hexagonal Mg$_3$Ti$_{16}$ZnSe$_4$N$_8$ [P-6m2] | ML-r²SCAN | plasma frequency: 2.20 eV
tetragonal Ba$_2$SrCaMg$_2$Sc$_2$ [P4/mmm] | ML-r²SCAN | plasma frequency: 2.33 eV
tetragonal ScPdPb$_4$ [I4/mcm] | ML-r²SCAN | plasma frequency: 3.97 eV
La2VRu3 [P63/mmc] | ML-r²SCAN | plasma frequency: 3.38 eV
Rb2Ti3Nb3Ga2Au10 [R3m] | ML-r²SCAN | plasma frequency: 2.50 eV
tetragonal Ba$_2$SrFe$_3$Ge$_3$ [P4/nmm] | ML-r2SCAN+rVV10 | plasma frequency: 0.85 eV
tetragonal NpRh$_2$Ge$_2$ [I4/mmm] | ML-r²SCAN | plasma frequency: 3.19 eV
Tb3PuCr3B24 [Pbam] | ML-r²SCAN | plasma frequency: 1.38 eV
rhombohedral La$_5$Er$_{21}$Ga$_{16}$Ni [R-3m] | ML-r²SCAN | plasma energy in r2SCAN: 1.58 eV
Sc3Co5Ni2Pt [P3m1] | ML-r²SCAN | plasma energy in r2SCAN: 2.62 eV
InPtO4 [I41md] | ML-r2SCAN+U | plasma frequency: 1.06 eV
hexagonal Fe$_4$PdCu$_3$ [P-6m2] | ML-r²SCAN | plasma energy in r2SCAN: 5.85 eV
monoclinic CaLa$_3$Mn$_4$O$_{12}$ [Pm] | ML-r2SCAN+U | plasma frequency: 2.76 eV
monoclinic YIn$_3$O$_3$ [P2$_1$/m] | ML-r²SCAN | plasma energy in r2SCAN: 3.11 eV
Mg3RuRh2In3 [P-62m] | ML-r²SCAN | plasma frequency: 4.02 eV
tetragonal MoRe$_4$B$_4$ [P4$_2$/nmc] | ML-r²SCAN | plasma frequency: 4.18 eV
cubic TaFe$_4$Co [F-43m] | ML-r²SCAN | plasma frequency: 3.10 eV
tetragonal ScNiIn$_5$ [P4/mmm] | ML-r²SCAN | plasma frequency: 5.13 eV
rhombohedral Fe$_4$Co$_8$GaSi$_3$ [R-3m] | ML-r²SCAN | plasma frequency: 5.55 eV
TiHfGe [P4/nmm] | ML-r²SCAN | plasma frequency: 3.56 eV
orthorhombic Y$_2$ThFe$_4$P$_4$ [Cmmm] | ML-r²SCAN | plasma frequency: 1.91 eV
monoclinic W$_2$IrAl$_4$Ge$_2$ [C2] | ML-r²SCAN | plasma frequency: 3.07 eV
orthorhombic La$_7$In$_3$N$_2$ [Cmmm] | ML-r²SCAN | plasma frequency: 2.42 eV
monoclinic Ba$_4$Ir$_3$C$_5$ [C2/m] | ML-r²SCAN | plasma frequency: 2.16 eV